Output of a DFT surrogate for real and hypothetical materials (not simulated directly)

TiAgIrPt9 (space group No. 123); ML-r2SCAN; states at Fermi level 1.01 per eV per atom
TbPt2Ge (space group No. 194); ML-r2SCAN; states at Fermi level 0.391 per eV per atom